Compound; Method; Remark; Young's modulus E [GPa]
amorphous Si63Ta14Zr12Sc11 oxide; ML-r2SCAN+rVV10; a learned potential made the glass; 71
amorphous Ta0.82Ba0.12Y0.06O2.26; ML-r2SCAN+rVV10; a learned potential made the glass; 83
amorphous Sb47Sr40B13 oxynitride with 52% N; ML-r2SCAN+rVV10; a learned potential made the glass; 46
amorphous Nb0.42Ba0.37Hf0.21O1.84; ML-r2SCAN+rVV10; a learned potential made the glass; 59
amorphous Lu0.38Hf0.26Al0.25La0.11O1.63; ML-r2SCAN+rVV10; a learned potential made the glass; 123
amorphous As0.04Se0.12S0.84; ML-r2SCAN+rVV10; a learned potential made the glass; 11
amorphous PLaScOx (P:La:Sc = 60:29:11); ML-r2SCAN+rVV10; a learned potential made the glass; 60
amorphous Fe0.79Ta0.08B0.13; ML-r2SCAN; "a learned potential made the glass; the modulus is about 15% above a fully relaxed glass's"; 160
amorphous Ti0.53Si0.27La0.13Hf0.07O1.935; ML-r2SCAN+rVV10; a learned potential made the glass; 98
amorphous Ti0.47La0.45Ga0.08O1.735; ML-r2SCAN+rVV10; a learned potential made the glass; 96
amorphous Si75Al13B12 oxynitride with 65% N; ML-r2SCAN+rVV10; a learned potential made the glass; 186
amorphous Si-H (47 at.% H, balance Si, 2.115 g/cm3); ML-r2SCAN+rVV10; a learned potential made the glass; 77
amorphous La0.76Na0.24O1.26; ML-r2SCAN+rVV10; a learned potential made the glass; 65
amorphous In53Hf30Si17 oxide; ML-r2SCAN+rVV10; a learned potential made the glass; 108
amorphous Si83W7Al5Y5 oxide; ML-r2SCAN+rVV10; a learned potential made the glass; 63
amorphous Si85La8Zr7 oxide; ML-r2SCAN+rVV10; a learned potential made the glass; 65
amorphous Al72H28 at 2.068 g/cm³; ML-r2SCAN+rVV10; a learned potential made the glass; 83
amorphous Zn0.7Sn0.22Mg0.08O1.22; ML-r2SCAN+rVV10; a learned potential made the glass; 106
amorphous Ti0.07Ge0.04Te0.89; ML-r2SCAN+rVV10; a learned potential made the glass; 20
amorphous Ta54Zr29La17 oxide; ML-r2SCAN+rVV10; a learned potential made the glass; 101
amorphous B0.03C0.97 (3.090 g/cm3); ML-r2SCAN+rVV10; a learned potential made the glass; 687
amorphous In0.53Sn0.18Mg0.16Ga0.13O1.51; ML-r2SCAN+rVV10; a learned potential made the glass; 116
amorphous As48S37Se15; ML-r2SCAN+rVV10; a learned potential made the glass; 16
amorphous SiCaYOxNy (Si:Ca:Y = 72:17:11, O:N = 71:29); ML-r2SCAN+rVV10; a learned potential made the glass; 105
amorphous Zr0.78Al0.22O1.89; ML-r2SCAN+rVV10; a learned potential made the glass; 143
amorphous Hf0.46Zr0.41Si0.13O2; ML-r2SCAN+rVV10; a learned potential made the glass; 133
amorphous Zr0.38In0.19S0.43; ML-r2SCAN+rVV10; a learned potential made the glass; 72
amorphous Co0.62Fe0.22B0.16; ML-r2SCAN; "a learned potential made the glass; the modulus is about 15% above a fully relaxed glass's"; 171
amorphous Pb0.7Ti0.19La0.06W0.05O1.32; ML-r2SCAN+rVV10; a learned potential made the glass; 36
amorphous Bi0.14Se0.56S0.3; ML-r2SCAN+rVV10; a learned potential made the glass; 14
amorphous Sn0.5Al0.43Ge0.07O1.785; ML-r2SCAN+rVV10; a learned potential made the glass; 143
amorphous Ge0.55Si0.08Se0.18S0.19; ML-r2SCAN+rVV10; a learned potential made the glass; 48